Estimates from a network trained on simulations for real and hypothetical materials (not calculations)

compound, space group, system, functional, remark, result
amorphous Lu36Pb37Si27 oxide, -, -, ML-r²SCAN with HSE06's shift, a learned potential made the glass; this method failed a lab check, estimated Tauc gap 3.58 eV
Sn2SiSe6, Ibam, "Si and Sn on each other's sites, charge: 0", ML-r²SCAN+rVV10, -, close anti-site pair energy 0.27 eV
non-crystalline Mg0.54Si0.46O1.193N0.178, -, -, ML-hybrid DFT (HSE06), a learned potential made the glass, estimated band gap including tail states 4.46 eV
film of TiRu on BP(001), -, -, ML-DFT (r2SCAN), -, energy per unit interface area 1.44 J/m^2